Al2Hg4TeO10 [P1] was studied in ML-HSE, where its optical permittivity ε_opt equals 4.27.